These calculated values have been blurred a little, so none is exact.

The entry for vacancy-mediated niobium diffusion on the platinum sublattice in fcc platinum (remark: The lowest form has the vacancy as far from the guest as the definition allows, so they may repel, and be kept together only by the definition) records the approximate r2SCAN impurity-vacancy binding energy (positive for attraction) as about 0.1 eV.
Going by approximate HSE06, the binding energy of the complex (neutral pair from neutral constituents, positive if bound) for the (Si_C + Al_Si) complex in 4H-carborundum (P6_3mc, No. 186) should be 0.45 eV.
What does approximate HSE06 give for the metastable (+4/+3) thermodynamic transition level above the valence band edge of the (H_i + C_O) complex in cubic diindium trioxide (remark: the host may rearrange around C_O–H_i(+3))? 0.94 eV.
Q: What is the approximate HSE06 binding energy of the complex (EF at midgap, positive if bound) for the (P_N + Li_Ga) complex in wurtzite gallium mononitride (remark: Li_Ga–P_N can rearrange into a lower defect)? A: 0.6 eV.
Density functional theory with approximate HSE06 puts the binding energy of the complex (neutral pair from neutral constituents, positive if bound) for the (H_i + C_N) complex in c-boron nitride at 5.76 eV.
Density functional theory with approximate r2SCAN puts the (−1/−3) thermodynamic transition level above the valence band edge for the (H_i + C_O) complex in m-zirconium(IV) oxide at 4.1 eV.
Turning to vacancy-mediated zirconium diffusion on the gallium sublattice in zinc-blende gallium(III) antimonide (q=-2), the approximate r2SCAN energy of the highest-lying transition state in which the impurity atom moves amounts to 0.61 eV.
The entry for the LaPb3(110) [Pm-3m]/gallium phosphide (110) [F-43m] contact (remark: this method failed a lab check: a barrier's change between two metals on one substrate) records the approximate r2SCAN+rVV10 with HSE06 band edges Schottky barrier to the conduction band as about 1.4 eV.
Within the approximate r2SCAN approximation, the grain boundary segregation free energy for Mn in Co at 400 K takes the value about -0.28 eV.
With the approximate HSE06 functional, the binding energy of the complex (Hf_Si^0 + Sn_Si^-1 -> (Hf_Si-Sn_Si)^-1, positive if bound) for the (Sn_Si + Hf_Si) complex in quartz (silicon(IV) oxide) (P3_221, No. 154) (remark: the host may rearrange around Hf_Si–Sn_Si(-1)) works out to about 0.10 eV.
With the approximate HSE06 functional, the segregation energy relative to bulk silicon for an interstitial bromine impurity at the film-substrate interface of Si0.5Ge0.5 on Si(110) (areal density 1.19 × 10¹⁴ cm⁻²) (remark: another sort of site lies lower; the alloy is an ordered stand-in) works out to -0.20 eV.
The approximate HSE06 (VASP, unrelaxed) result for the change in electron Schottky barrier height of the sulfur dopant replacing silicon at site 8 of atomic plane 4 (coordinated by 4 Si) at the interface between silicon and amorphous Ti0.50Si0.50, wide sample 9 is about -0.5 eV.
We consider germanium telluride (100) [Fm-3m] deposited on gallium phosphide (110) [F-43m], for which the approximate r2SCAN+rVV10 interfacial work of separation is 0.6 J m⁻².
Using approximate r2SCAN with HSE06 band edges, we find that the Schottky barrier to the conduction band for the Pt3Sn/aluminum antimonide (110) metal-semiconductor junction (remark: this method failed its lab check) is about 1.0 eV.
